Estimates for ideal, clean interfaces

estimated r2SCAN+rVV10 gives the cubic ScNiSb (110)/α-CaF₂ (110) interface a work of interfacial separation of 0.81 J m-2. estimated r2SCAN+rVV10 predicts that the hexagonal TiB₂ (0001)/trigonal SrZn₂P₂ (0001) interface (remark: this method failed a lab check: work of separation) has a work of interfacial separation of 2.96 J m-2. estimated r2SCAN+rVV10 predicts that P63/mmc AuSn(0001) on Pm-3m TiRe(110) has a work of interfacial separation of 3.37 J m-2. estimated r2SCAN+rVV10 predicts that the Cu3Au-type VIr₃ (110)/B2 HoHg (100) interface has a work of interfacial separation of 4.58 J m-2. estimated r2SCAN+rVV10 predicts that the Co2Si-type Ni₂Ge (100)/face-centered cubic Au (110) interface has a work of interfacial separation of 2.32 J m-2. estimated r2SCAN+rVV10 gives Pna21 BiInO3(100) on Fd-3m ZnAl2O4(110) a work of interfacial separation of 2.74 J m-2. estimated r2SCAN+rVV10 gives the cubic YH₂ (110)/tetragonal MnAl (001) interface a work of interfacial separation of 2.18 J m-2. estimated r2SCAN+rVV10 gives P63/m Nb3Se4(10-10) on I4/mcm Mo5Si3(101) a work of interfacial separation of 2.37 J m-2.